| Compound | Symmetry | Case | Functional | Remark | Result |
|---|---|---|---|---|---|
| interface of β-Al0.75In0.25GaO3 with β-Al0.5Ga1.5O3 on β-Al0.25Ga1.75O3(−201) | - | - | an ML model of a dielectric-dependent hybrid with spin–orbit coupling | this method failed a lab check | valence band discontinuity ΔEv (positive if higher in the first layer) 0.10 eV |
| CoPdAl2 | P4/mmm | (212) surface | ML-PBEsol | - | E_vac − EF 4.57 eV |
| Mg3RbGeAs | P4/nmm, no. 129 | - | ML-r2SCAN | - | ΔHf -0.58 eV per atom |
| Y3Ni6Ga2 | Im-3m | (211) surface | ML-RPBE | - | RPBE ΔE_ads(*H) -0.85 eV |
| Hf4BSe5 | C2/m, no. 12 | - | ML-r2SCAN+rVV10 | - | plasma frequency 2.69 eV |
| Ga8Pt3Y3 | C2/m, no. 12 | - | ML-r2SCAN | - | ΔHf -0.86 eV per atom |
| ZrO2/crystalline MoAg interface | - | - | ML-r2SCAN | a learned potential made the glass | unrelaxed work of adhesion 1.52 J/m² |
| melt-quenched amorphous arsenic-selenium-sulfur (61 at.% As, 32 at.% Se and 7 at.% S) | - | - | ML-r2SCAN+D3 | a learned potential made the glass | predicted bandgap without tail states 1.54 eV |
| Nb3F7 | I4/mmm, no. 139 | Ti_Nb defect | ML-DD-RSH-CAM | further charges may be stable | transition level ε(-/0) measured from the VBM 1.96 eV |
| Sr3Si2As4 | C2/c, no. 15 | Mg_As defect, at the allowed chemical potentials that minimize its formation energy | ML-r2SCAN+rVV10 with HSE06 band edges | further charges may be stable | defect formation energy at mid-gap 2.54 eV |
| Cs2NiN4O12 | P-1, no. 2 | - | ML-r2SCAN+U and HSE06 | - | εs 4.96 |
| NiBe32Te32 | R3m, no. 160 | - | ML-HSE06 | - | high-frequency dielectric constant 7.04 |
| trigonal Ti6O(0001) contact on cubic Si(100) | - | - | ML-r2SCAN+rVV10 with HSE06 band edges | this method failed a lab check | ΦBn 0.48 eV |
| melt-quenched amorphous IGTO (In:Sn:Ga = 52:32:16) | - | - | ML-r2SCAN | a learned potential made the glass | static dielectric constant 15.1 |
| Pt4Lu3 | R-3, no. 148 | - | ML-r2SCAN+rVV10 | - | bulk modulus K 144 GPa |
| melt-quenched amorphous arsenic-selenium-sulfur (31 at.% As, 30 at.% Se and 39 at.% S) | - | - | an ML model of a learned potential | - | dens. 3.42 g/cm³ |
| LaPb3 in contact with Si(111) | - | - | ML-r2SCAN | - | interfacial energy 0.43 J/m² |
| Co | Pm-3n, no. 223 | Ni in dilute solid solution | ML-r2SCAN | - | solution enthalpy referenced to the pure solute element 0.05 eV |
| Ni2La5 | C2/c, no. 15 | (111) surface | ML-r2SCAN | - | E_vac − EF 2.66 eV |
| Mg3CaSiN4 | I41/a, no. 88 | Sm_Ca defect | ML-r2SCAN with HSE06 band edges | further charges may be stable; 4f levels left out | transition level ε(0/+) measured from the VBM 3.38 eV |
| Ag2C2N3H2Cl2 | Imma, no. 74 | - | ML-HSE06 | - | predicted band-gap energy 0.47 eV |
| V2H on c-BN(001) | - | - | ML-r2SCAN | - | interfacial energy 2.91 J/m² |
| Rb6Mg4Zn3SiSn4 | P21, no. 4 | - | ML-r2SCAN | - | electron band mass 0.70 m_0 |
| La6Au3N2 | I4/mmm | (101) surface | ML-r2SCAN | - | E_vac − EF 2.62 eV |
| Y3Nd4SrSe3NO7 | P21/m, no. 11 | (112) surface | ML-RPBE | - | RPBE ΔE_ads(*H) -0.57 eV |
| In4Pd4Cu8PTe15 | Cm, no. 8 | (30-1) surface | ML-r2SCAN | - | surface energy γ 0.38 J/m² |
| Cr3Na2O10 | P21/c, no. 14 | - | ML-r2SCAN | - | effective hole mass 15.9 m_0 |
| C3H9Cl3GaOP | Cc | - | ML-r2SCAN | - | predicted band-gap energy 5.67 eV |
| Bi2TeO5 | C2/c, no. 15 | calculated at 300 K | ML-r2SCAN | - | κL (isotopically pure) 1.35 W/(m K) |
| BiYNa2Te4 | P2/m, no. 10 | (101) surface | ML-r2SCAN+rVV10 | - | surface energy γ 0.44 J/m² |
| Hg6NbRbP13 | P-3, no. 147 | - | ML-r2SCAN+rVV10 | - | predicted band-gap energy 0.00 eV |
| HfO2/crystalline Zr3ScN4 interface, with 4.5 O/nm² at the interface | - | - | ML-r2SCAN | a learned potential made the glass | unrelaxed work of adhesion 4.90 J/m² |